# A fitted model's guesses

- triclinic Ag₅W₁₄O₄₄ (space group P-1, No. 2): ML-r²SCAN+U estimated energy band gap 0.05 eV